## Mg₂InO₂(BO₃) (#10)
ML-r2SCANh results
total (electronic + ionic) dielectric constant: 9.0

## interface of β-Al₀.₂₅Ga₁.₇₅O₃ with β-Al₀.₇₅In₀.₅Ga₀.₇₅O₃ on a (010) β-Al₀.₂₅Ga₁.₇₅O₃ substrate
an ML model of a dielectric-dependent hybrid + SOC results
remark: this method failed a lab check
valence band offset of β-Al₀.₂₅Ga₁.₇₅O₃ with respect to β-Al₀.₇₅In₀.₅Ga₀.₇₅O₃: -0.04 eV